# Surrogate-model predictions for real and hypothetical materials

| Compound | Functional | Remark | Result |
|---|---|---|---|
| monoclinic Lu₂WO₆ (100) on a cubic C (100) substrate | ML-r²SCAN+rVV10 with HSE06 band edges | - | conduction band offset ΔE_c (positive if lower in C) -3.25 eV |
| orthorhombic SrN₆ (001) on a trigonal SrSb₂O₆ (112̄0) substrate | ML-r²SCAN+rVV10 with HSE06 band edges | - | conduction band offset ΔE_c (positive if lower in SrSb₂O₆) 1.56 eV |
| orthorhombic Cs₂S₃ (010) on a cubic MgAl₂O₄ (100) substrate | ML-r²SCAN+rVV10 with HSE06 band edges | - | conduction band offset ΔE_c (positive if lower in MgAl₂O₄) -1.85 eV |
| hexagonal Sc₂O₂S (0001) on a cubic CdTe (110) substrate | ML-r²SCAN+rVV10 with HSE06 band edges | - | conduction band offset ΔE_c (positive if lower in CdTe) 1.16 eV |
| I4/mcm KN3(100) on P42/mnm ZnF2(100), fit 3 | ML-r²SCAN+rVV10 with HSE06 band edges | - | conduction band offset ΔE_c (positive if lower in ZnF₂) 2.07 eV |
| cubic CuI (110) on a cubic BaSnO₃ (100) substrate | ML-r²SCAN+rVV10 with HSE06 band edges | - | conduction band offset ΔE_c (positive if lower in BaSnO₃) 2.02 eV |
| F-43m BeSe(110) on P42/nmc HfO2(101) | ML-r²SCAN+rVV10 with HSE06 band edges | - | conduction band offset ΔE_c (positive if lower in HfO₂) -0.07 eV |
| cubic BaSnO₃ (100) on a rhombohedral TlErS₂ (0001) substrate | ML-r²SCAN+rVV10 with HSE06 band edges | 4f levels left out | conduction band offset ΔE_c (positive if lower in TlErS₂) -1.70 eV |
| scheelite-type HfGeO₄ (001) on a cubic BaSnO₃ (100) substrate, coincidence cell 3 | ML-r²SCAN+rVV10 with HSE06 band edges | - | conduction band offset ΔE_c (positive if lower in BaSnO₃) 2.77 eV |
| trigonal SiO₂ (101̄0) on a tetragonal TeO₂ (100) substrate | ML-r²SCAN+rVV10 with HSE06 band edges | - | conduction band offset ΔE_c (positive if lower in TeO₂) 1.78 eV |
| monoclinic Bi₂O₃ (010) on a rhombohedral Sb₂Te₂Se (0001) substrate | ML-r²SCAN+rVV10 with HSE06 band edges | - | conduction band offset ΔE_c (positive if lower in Sb₂Te₂Se) 1.80 eV |
| rock-salt NaI (110) on a monoclinic Lu₂SiO₅ (101̄) substrate | ML-r²SCAN+rVV10 with HSE06 band edges | - | conduction band offset ΔE_c (positive if lower in Lu₂SiO₅) -0.28 eV |
| cubic ZnSe (110) on a trigonal GeO₂ (101̄0) substrate | ML-r²SCAN+rVV10 with HSE06 band edges | - | conduction band offset ΔE_c (positive if lower in GeO₂) -0.48 eV |
| rhombohedral LaAlO₃ (112̄0) on a cubic BaSnO₃ (110) substrate | ML-r²SCAN+rVV10 with HSE06 band edges | - | conduction band offset ΔE_c (positive if lower in BaSnO₃) 2.98 eV |
| Fm-3m PbS(100) on R-3m KHoS2(10-14) | ML-r²SCAN+rVV10 with HSE06 band edges | 4f levels left out | conduction band offset ΔE_c (positive if lower in KHoS₂) -1.41 eV |
| hexagonal AlN (101̄0) on an antiperovskite Sr₃BiN (110) substrate | ML-r²SCAN+rVV10 with HSE06 band edges | - | conduction band offset ΔE_c (positive if lower in Sr₃BiN) 1.64 eV |
| cubic AlAs (110) on a tetragonal AgYTe₂ (101) substrate | ML-r²SCAN+rVV10 with HSE06 band edges | - | conduction band offset ΔE_c (positive if lower in AgYTe₂) 0.29 eV |
| P63/mmc BaNiO3(11-20) on Fddd Ag2SeO4(001) | ML-r²SCAN+rVV10 with HSE06 band edges | - | conduction band offset ΔE_c (positive if lower in Ag₂SeO₄) 0.34 eV |
| Fm-3m SrF2(111) on Fm-3m GeTe(111), fit 2 | ML-r²SCAN+rVV10 with HSE06 band edges | - | conduction band offset ΔE_c (positive if lower in GeTe) 3.51 eV |
| hexagonal CrSi₂ (101̄0) on a cubic ZnSe (110) substrate | ML-r²SCAN+rVV10 with HSE06 band edges | - | conduction band offset ΔE_c (positive if lower in ZnSe) 0.22 eV |
| tetragonal ZnSnP₂ (110) on a tetragonal RbN₃ (001) substrate | ML-r²SCAN+rVV10 with HSE06 band edges | - | conduction band offset ΔE_c (positive if lower in RbN₃) -1.91 eV |
| tetragonal SnO₂ (100) on a monoclinic La₂Si₂O₇ (011) substrate | ML-r²SCAN+rVV10 with HSE06 band edges | - | conduction band offset ΔE_c (positive if lower in La₂Si₂O₇) -5.48 eV |
| cubic LiBr (100) on a cubic Si (110) substrate, coincidence cell 3 | ML-r²SCAN+rVV10 with HSE06 band edges | - | conduction band offset ΔE_c (positive if lower in Si) 2.33 eV |
| trigonal Te (101̄0) on a trigonal SrMg₂Bi₂ (101̄1) substrate | ML-r²SCAN+rVV10 with HSE06 band edges | - | conduction band offset ΔE_c (positive if lower in SrMg₂Bi₂) -0.94 eV |